None of the values below was calculated or measured; each is a machine-learned estimate of what the named method would yield. Some random noise has been added.

The ML-estimated HSE06 binding energy (cost of moving the two defects far apart, all species neutral) for Nb at a site normally held by Si adjacent to Fe occupying one Si site in SiGe is 1.5 eV.
In this work, the work of separation after relaxation for B-ended aluminium diboride-type TiB2(0001) coated with Au(111), with O at an areal density of 1.8 nm^-2 at the boundary (remark: not checked against measurements) at the ML-estimated r2SCAN level is 1.34 J/m².
The ML-estimated r2SCAN interface segregation energy for the N-on-Si substitution at the interface between Ni3Ge and Si(111) (remark: an idealized interface) is -1.99 eV.
Estimated overall binding energy for a vacancy decorated with one Sb and two Bi on adjacent substitutional sites in silicon (remark: all defects neutral) (ML-estimated HSE06): 5.3 eV.
What does ML-estimated r2SCAN+rVV10 give for the work of separation after relaxation of the V(110)/PbF2(111) (fluorite structure) interface after the addition of 4.4 atoms/nm² of B (remark: this method failed a lab check: a work of adhesion's change between two substrates)? 1.8 J/m2.
For Br at a site normally held by O and substitutional Si on the O site on neighbouring sites in ZnO, we find the ML-estimated HSE06 neutral-pair binding energy (positive when the pair is more stable than its separate neutral parts) to be about 1.63 eV.
For the Ru_Si substitutional defect with Ga at a site normally held by Si as its nearest neighbour in Si (Fd-3m), the neutral binding energy (referenced to the two isolated neutral defects, positive if pairing is favoured) at the ML-estimated HSE06 level of theory is 0.43 eV.
According to ML-estimated HSE06, the binding energy (neutral pair relative to its separate neutral parts, positive if bound) for a single B interstitial next to a single Ba atom replacing Ge in Ge equals 2.5 eV.
Next is the Zn_i defect at the interface that Si(110) forms with ScSn2 (remark: an idealized interface), where ML-estimated r2SCAN puts the interfacial segregation energy at -2.2 eV.
We consider Cu(111) deposited over an amount of Ti equivalent to 1/3 ML on LaScO3(100) (orthorhombic perovskite structure) (remark: not checked against measurements), for which the ML-estimated r2SCAN interfacial work of separation is 1.8 J/m².
Checked the ML-estimated HSE06 pair binding energy for Li occupying one Si site and Mg on the Si sublattice side by side in SiGe, ordered as zinc blende (the real alloy is random) (remark: all defects neutral) and got 1.3 eV.
When an overlayer of Bi(0001) on rock salt-type VC(001) with S at 1.83 monolayer coverage at the buried interface (remark: this method has passed no lab check, and failed one on pairs that react) is treated with ML-estimated r2SCAN+rVV10, the work of separation (relaxed, with the impurity staying on whichever surface gives the lower energy) is 0.64 J/m2.
The pairing energy (isolated neutral defects minus neutral pair, positive if bound) obtained with ML-estimated HSE06 for fluorite CeO2 containing the Ag_Ce substitutional defect and a single Na atom replacing Ce as nearest neighbours is 0.0 eV.
ML-estimated r2SCAN+rVV10 predicts the work of adhesion (energy per area to part the interface into relaxed surfaces, leaving the impurity where the energy is lower) for the K(110)-on-Ti-ended Ti2AlN(0001) (211 MAX structure) interface carrying O at a coverage of 1.50 ML (remark: this method has passed no lab check, and failed one on pairs that react) to be 1.1 J/m2.
The predicted relaxed separation energy per unit area for the In(101)-on-ZnO(11-20) (wurtzite structure) interface carrying C at 0.75 monolayer coverage (remark: this method failed a lab check: a work of adhesion's change between two substrates), using ML-estimated r2SCAN+rVV10, is 0.4 J/m².
